ML-r2SCAN+rVV10 predicts that amorphous Hf50Ta35W15 oxide (remark: a learned potential made the glass) has a modulus of elasticity of 97 GPa.